None of the values below was calculated or measured; each is a machine-learned estimate of what the named method would yield. Some random noise has been added.

The table lists the ML-HSE06 binding energy (cost of moving the two defects far apart, all species neutral) for Mn occupying one Si site and substitutional As side by side in Si (Fd-3m) as 2.3 eV.
With the ML-HSE06 functional, the neutral-pair binding energy for Mo at an interstitial site in the first coordination shell of a single Ag interstitial in silicon works out to 0.39 eV.
[ML-HSE06] The binding energy (separated minus paired, all defects neutral) for a single Mg atom replacing Si directly beside substitutional Y on the Si site in SiGe is 0.6 eV.
The ML-HSE06 number for the pair stabilization energy (energy saved by combining two neutral defects into a neutral complex) of an extra Ta atom between lattice sites and the Mo interstitial in adjacent positions in the Ge lattice is about 1.4 eV.
Turning to the As-on-Si substitution adjacent to the Nb interstitial in SiGe, ordered as zinc blende (the real alloy is random), the ML-HSE06 neutral complex binding energy amounts to 0.6 eV.
The entry for the V3Si/SiGe(110) interface with P substituting for Si (remark: an idealized interface) records the ML-r2SCAN energy of segregation (dopant at the optimal interface site minus dopant in the semiconductor) as -1.59 eV.
Turning to In(101) in contact with baddeleyite-type ZrO2(111) across an interface containing F at an areal density of 2.7 nm^-2 (remark: this method failed a lab check: a work of adhesion's change between two substrates), the ML-r2SCAN+rVV10 separation energy per unit area (after relaxation, impurity kept on the side that minimizes the energy) amounts to 1.1 J/m2.
With ML-HSE06, the interstitial trapping energy (energy before capture minus energy after, neutral charge states throughout) for an interstitial Pd atom attached to a monovacancy with two Al substituted in its first shell in germanium is 3.3 eV.
If ML-r2SCAN+rVV10 is used for the Au(111)/MnP-type NiGe(011) interface with 1/3 ML of B (remark: this method has passed no lab check, and failed one on pairs that react), the resulting relaxed work of separation is 1.8 J/m².
Here the relaxed work of adhesion for Ta(110) in contact with HfO2(110) (polar orthorhombic hafnia structure) across an interface containing 2.7 atoms/nm² of Si (remark: not checked against measurements) is given by ML-r2SCAN as 1.5 J/m2.
